Properties predicted by machine learning (not first-principles results):

[ML-PBEsol] monoclinic Pt₄Zn₂LaBa [C2/c]: resistivity ρ at 300 K = 31.3 uOhm cm
[ML-r2SCAN] tetragonal LaCaAs₂ [P4/mmm]: resistivity ρ at 300 K = 44.0 uOhm cm
[ML-r2SCAN] orthorhombic ReTm₂B₆ [Pbam]: resistivity ρ at 300 K = 49 uOhm cm
[ML-r2SCAN] monoclinic Mo₃Zr₁₀C₂N₁₀ [C2/m]: resistivity ρ at 300 K = 55 uOhm cm
[ML-r2SCAN] orthorhombic In₂Cu₂Sc [Pmmn]: resistivity ρ at 300 K = 17.0 uOhm cm
[ML-PBEsol + SOC] hexagonal Rh₂SbTe [P6̄m2]: resistivity ρ at 300 K = 24.6 uOhm cm
[ML-r2SCAN] TbAuIn2 [Cmcm]: resistivity ρ at 300 K = 31.9 uOhm cm
[ML-PBEsol] tetragonal Sc₂FeGe₅Ru₂ [P4/mbm]: resistivity ρ at 300 K = 90 uOhm cm
[ML-r2SCAN] orthorhombic BiCu₂ [Pnn2]: resistivity ρ at 300 K = 19.9 uOhm cm
[ML-r2SCAN] orthorhombic AlTb [Cmme]: resistivity ρ at 300 K = 45.3 uOhm cm
[ML-r2SCAN] hexagonal RuHf₃Ti₂ [P6₃/mmc]: resistivity ρ at 300 K = 96 uOhm cm
[ML-r2SCAN] hexagonal Pb₂Al₆Co [P6̄2m]: resistivity ρ at 300 K = 25.2 uOhm cm
[ML-r2SCAN] YMn3B2 [P6/mmm]: resistivity ρ at 300 K = 35.6 uOhm cm
[ML-PBEsol + SOC] TiZr3C4 [Pm-3m]: resistivity ρ at 300 K = 19.0 uOhm cm
[ML-r2SCAN] Nb6Pt16Ge7 [Fm-3m]: resistivity ρ at 300 K = 135 uOhm cm
[ML-PBEsol] orthorhombic Ru₅In₉Sc₅Mg₆ [C222]: resistivity ρ at 300 K = 53 uOhm cm